Values estimated by a neural network for real and hypothetical materials:

According to ML-HSE06+SOC, the junction between In0.0625Al0.4375Ga0.5N and GaN, (0001) orientation, at the in-plane lattice constant of AlN (remark: this method failed a lab check) has a conduction band step from In0.0625Al0.4375Ga0.5N to GaN of -0.27 eV. According to ML-r²SCAN, CaY4SnSbTe4 (space group P2/m) has a predicted band-gap energy of 0.00 eV.